Rough figures, taken from calculations and perturbed at random

approximate HSE06 hybrid DFT predicts that a nearest-neighbor Fe_Ga–Hᵢ pair in β-gallia has a (+/0) charge transition level above the VBM of 3.09 eV.
approximate HSE06 hybrid DFT predicts that a nearest-neighbor F_O–V_O pair in wurtzite beryllia in P6₃mc has a (0/-) charge transition level above the VBM of 7.51 eV.
approximate HSE06 hybrid DFT predicts that F on O's site next to a vacancy of O in alpha-Al2O3 in R-3c has a (0/-) charge transition level above the VBM of 7.39 eV.
approximate HSE06 hybrid DFT predicts that Mg on In's site next to Zn on In's site in bixbyite In2O3 in Ia-3 has a (0/2-) charge transition level above the VBM of 1.58 eV.
approximate HSE06 hybrid DFT predicts that V_Mo in molybdenite (molybdenum(IV) sulfide) in P6₃/mmc has a (0/-) charge transition level above the VBM of 0.34 eV.
approximate HSE06 hybrid DFT gives O on C's site next to interstitial O in 4H-SiC in P63mc a (2+/0) charge transition level above the VBM of 0.6 eV.
approximate HSE06 hybrid DFT predicts that a nearest-neighbor Sr_Hf–Y_Hf pair in hafnium dioxide in Pca2₁ (remark: the host may rearrange around Sr_Hf–Y_Hf(+1)) has a (+/0) charge transition level above the VBM of 0.49 eV.
approximate HSE06 hybrid DFT predicts that a nearest-neighbor Ga_Si–Sn_Si pair in α-quartz silicon dioxide in P3₂21 (remark: the host may rearrange around Ga_Si–Sn_Si(+1)) has a (+/0) charge transition level above the VBM of 0.08 eV.